# ML estimates for materials that may not exist

* ZnIn2Au5 in Immm: ML-r2SCAN interband ε2 (0.5 eV) 101